Calculated results with some random noise added

According to approximate DFT-HSE06, Cl migration by the interstitial mechanism in Y3Al5O12 in Ia-3d (garnet, charge +1) has a migration barrier for 3D diffusion of 1.6 eV.

According to approximate DFT-HSE06, S on As's site next to Se on As's site in zinc-blende GaAs in F-43m (remark: the host may rearrange around S_As–Se_As(0)) has a binding energy Eb for (S_As-Se_As)[0] from S_As[+] + Se_As[+] + 2 e⁻ (isolated defects minus complex) of 0.14 eV.

At the approximate DFT-HSE06 level, a vacancy of O next to a vacancy of O in cubic Sc2O3 in Ia-3 shows a binding energy Eb for (V_O-V_O)[4+] from V_O[2+] + V_O[2+] (isolated defects minus complex) of -1.16 eV.

According to approximate DFT-HSE06, the Y_Al–V_Al complex in AlN (remark: Y_Al–v_Al(+1) can rearrange into a lower defect; Y_Al–v_Al can rearrange into a lower defect; the host may rearrange around Y_Al–v_Al(+1); v_Al can rearrange into a lower defect) has a binding energy Eb for (Y_Al-V_Al)[+] from Y_Al[0] + V_Al[+] (isolated defects minus complex) of 0.09 eV.